Rough figures, taken from calculations and perturbed at random

| formula | symmetry | system | functional | remark | result |
|---|---|---|---|---|---|
| wurtzite GaN | P63mc | substitutional As on the N sublattice paired with a F atom occupying a N site | approximate HSE06 | - | E_B (neutral) 1.76 eV |
| monoclinic HfO2 | - | Si substituting for Hf and Si on the Hf sublattice on neighbouring sites | approximate HSE06 | - | complex binding energy with E_F at mid-gap 0.8 eV |
| α-quartz SiO2 | P3221 | substitutional C on the Si site in the first coordination shell of the Si vacancy | approximate HSE06 | C_Si–v_Si(-2) has rearranged away from the named sites; the host may rearrange around C_Si–v_Si(-2); C_Si–v_Si(-2) may not be converged; C_Si–v_Si can rearrange into a lower defect; the host may rearrange around v_Si(-2) | binding energy (attraction positive) for C_Si(0) + v_Si(-2) → C_Si–v_Si(-2) 0.96 eV |
| α-Al2O3 | R-3c | nearest-neighbour configuration of the Y_Al substitutional defect and Ga occupying one Al site | approximate HSE06 | some electrons of Ga_Al(-2) may be the host's own | fixed-charge binding energy (q = -2) 0.29 eV |
| 4H-SiC | - | one C atom in place of a host Si atom and a single O atom replacing C on neighbouring sites | approximate HSE06 | - | pair binding energy for a Fermi level at the valence band's top 1.7 eV |
| rhombohedral LaAlO3 | - | substitutional Si on the Al site directly beside Sr occupying one La site | approximate HSE06 | - | binding energy of the complex formed via Si_Al(+1) + Sr_La(0) → Si_Al–Sr_La(+1) 0.04 eV |
| β-Ga2O3 | C2/m | nearest-neighbour pair of Si substituting for Ga and one Ca atom in place of a host Ga atom | approximate HSE06 | - | binding energy at E_F = mid-gap 0.65 eV |
| silicon | - | Sn_Si-Fe_i complex | approximate HSE06 | - | binding energy (positive if they attract) (Sn_Si(0) + Fe_i(+1) → Sn_Si–Fe_i(+1)) 0.41 eV |
| bixbyite In2O3 | - | Al on In's site next to Mg on In's site | approximate HSE06 | the host may rearrange around Al_In–Mg_In(+2); the host may rearrange around Mg_In(+1) | energy gain upon Al_In(+1) + Mg_In(+1) → Al_In–Mg_In(+2) 0.18 eV |
| wurtzite AlN | P63mc | complex of an O atom occupying a N site and Sc at an Al site | approximate HSE06 | - | binding energy with the Fermi level at mid-gap 0.16 eV |